Rough figures, taken from calculations and perturbed at random.

Result for Bi_As or Bi_P at the In<sub>0.5</sub>Ga<sub>0.5</sub>As/InP(001) interface (incorporated dose: 0.72x10^14 at/cm2), approximate r²SCAN level, change in the band discontinuities ΔE<sub>v</sub> and ΔE<sub>c</sub> (In<sub>0.5</sub>Ga<sub>0.5</sub>As minus InP): about -0.01 eV.
Using approximate r²SCAN, we find that the ΔE<sub>seg</sub> (bulk Si → interface) for Na as an interstitial at the interface of Ge on Si(001) (1.69×10¹⁴ per cm²) is about -0.22 eV.
For a system consisting of tetragonal MoB(001) grown on orthorhombic Sr<sub>3</sub>SiO(010) (remark: this method failed a lab check: work of separation), the approximate r²SCAN+rVV10 work of separation W<sub>sep</sub> is 1.56 J/m².
The (+1/0) donor level below the conduction band that approximate HSE assigns to a vacancy on the gallium sublattice adjacent to a sulfur dopant on a phosphorus site (V<sub>Ga</sub>–S<sub>P</sub>) in gallium monophosphide (GaP) (remark: at or just beyond a band edge in HSE06) is about 2.47 eV.
Using approximate HSE, we find that the association energy for Fermi energy at the valence band edge (isolated defects minus complex) for Si on As's site next to interstitial H in cubic BAs (F-43m) is 1.0 eV.
For a system consisting of the zinc–vacancy pair moving on the ruthenium sublattice in elemental ruthenium (Ru), the approximate r²SCAN monovacancy formation energy is about 2.8 eV.
For interstitial silver diffusion in ordered crystalline indium gallium zinc oxide (+1 charge state), the upper-bound estimate of the three-dimensional migration energy barrier expected from approximate r²SCAN is about 3.44 eV.
Using approximate HSE, we find that the metastable (+1/0) donor level below the conduction band for an indium dopant on a cadmium site adjacent to an indium dopant on a cadmium site (In<sub>Cd</sub>–In<sub>Cd</sub>) in cadmium(II) telluride (CdTe) is -0.10 eV.
The relative energy of the most stable configuration found at 3.23 Å separation (q = 0, closest pair set to zero) obtained with approximate r²SCAN for an oxygen dopant on a nitrogen site adjacent to a beryllium dopant on a gallium site (O<sub>N</sub>–Be<sub>Ga</sub>) in gallium mononitride (GaN) is 0.4 eV.
The approximate HSE value of the metastable (+1/0) donor level above the valence band for W on Hf's site next to a vacancy of Hf in HfZrO4 (Pc, an ordered alloy) (remark: the host may rearrange around W_Hf–v_Hf(+1); W_Hf–v_Hf can rearrange into a lower defect; a level of W_Hf–v_Hf may be missing) is about 1.63 eV.
With approximate r²SCAN, the ΔE<sub>seg</sub> (bulk Ge → interface) for substitutional Bi on Ge or Si sites at the Ge/Si(111) interface (incorporated dose: 1.95x10^14 at/cm2) is about -0.1 eV.
The short answer is that the approximate HSE06+SOC barrier height for holes going from the first layer to the second layer for AlAs0.5625Sb0.4375/In0.0625Ga0.9375Sb on InP0.9375Sb0.0625(001) is -1.09 eV.
For the (+2/0) transition level above the valence band of a chlorine interstitial defect adjacent to a substitutional antimony impurity (Cl<sub>i</sub>–Sb<sub>Si</sub>) in elemental silicon (Si) (remark: Sb_Si–Cl_i(+2) is lower with its parts further apart), approximate r²SCAN yields about 0.38 eV.
If you need the unrelaxed work of separation W<sub>sep</sub> for single-layer arsenene/In(101), approximate r²SCAN+rVV10 gives 0.12 J/m².
System: substitutional Sn on Ge or Si sites at the Ge/Si(110) interface (incorporated dose: 0.8x10^14 at/cm2); functional: approximate r²SCAN; ΔE<sub>seg</sub> (bulk Si → interface): about -0.05 eV.
Density functional theory with approximate HSE puts the [0 1 0] migration barrier for Br migration by the interstitial mechanism in Al2O3 (C2/m, θ-phase, charge +1) at about 0.1 eV.
In the case of the interface of GaAs on Ge(110), the barrier height for electrons going from Ge to GaAs from approximate r²SCAN is 0.05 eV.
